These calculated values have been blurred a little, so none is exact.

Approximate r2SCAN meta-GGA activation energy for diffusion (Ea) for diffusion of the Ru_{Ir}-V_{Ir} complex in fcc iridium (Fm-3m, no. 225): 4.05 eV.
For reference, the approximate r2SCAN meta-GGA activation energy for diffusion (Ea) for Pd migration by the vacancy mechanism in Ti (P63/mmc, hcp, on Ti's site, paired with a vacancy of Ti) is 3.37 eV.
We consider diffusion of the Nb_{Ir}-V_{Ir} complex in fcc iridium (Fm-3m, no. 225), for which the approximate r2SCAN meta-GGA activation energy for diffusion (Ea) is 4.0 eV.
Result for diffusion of the Nb_{Co}-V_{Co} complex in hcp cobalt (P6₃/mmc, no. 194), approximate r2SCAN meta-GGA level, activation energy for diffusion (Ea): about 2.58 eV.
[approximate r2SCAN meta-GGA] The activation energy for diffusion (Ea) for Zn migration by the vacancy mechanism in Au (Fm-3m, fcc, on Au's site, paired with a vacancy of Au) is 0.4 eV.
As for diffusion of the Au_{Co}-V_{Co} complex in hcp cobalt (P6₃/mmc, no. 194), the activation energy for diffusion (Ea) with approximate r2SCAN meta-GGA comes out at 2.54 eV.
This section concerns diffusion of the Re_{Ti}-V_{Ti} complex in hcp titanium (P6₃/mmc, no. 194), whose activation energy for diffusion (Ea) in approximate r2SCAN meta-GGA is about 2.9 eV.
As for diffusion of the Ta_{Ag}-V_{Ag} complex in fcc elemental silver (Fm-3m, no. 225) (remark: The lowest form has the vacancy as far from the guest as the definition allows, so they may repel, and be kept together only by the definition), the activation energy for diffusion (Ea) with approximate r2SCAN meta-GGA comes out at 1.5 eV.
Approximate r2SCAN meta-GGA activation energy for diffusion (Ea) for diffusion of the Ta_{Rh}-V_{Rh} complex in fcc rhodium metal (Fm-3m, no. 225): about 3.67 eV.
For Pt migration by the vacancy mechanism in Al (Fm-3m, fcc, on Al's site, paired with a vacancy of Al), approximate r2SCAN meta-GGA gives the activation energy for diffusion (Ea) as about 1.53 eV.
In approximate r2SCAN meta-GGA, the activation energy for diffusion (Ea) associated with diffusion of the Mn_{Pt}-V_{Pt} complex in fcc platinum (Fm-3m, no. 225) (remark: In r2SCAN the guest polarises the host, so that the supercell has 16 Bohr magnetons at the lowest form, and 8 at the saddle) is 1.7 eV.
Approximate r2SCAN meta-GGA puts the activation energy for diffusion (Ea) for diffusion of the W_{Ni}-V_{Ni} complex in fcc nickel (Fm-3m, no. 225) at about 2.8 eV.
If you need the activation energy for diffusion (Ea) for diffusion of the Au_{Pt}-V_{Pt} complex in fcc platinum (Fm-3m, no. 225), approximate r2SCAN meta-GGA gives 2.40 eV.
